# Estimates from a network trained on simulations for possibly hypothetical materials

ML-r²SCAN run on PbSnBe2O6 in R-3, (0001) slab finished: ionization potential = 6.8 eV
ML-r²SCAN run on ordered Cd0.5Zn0.5S in P-4m2, (112) slab finished: ionization potential = 6.3 eV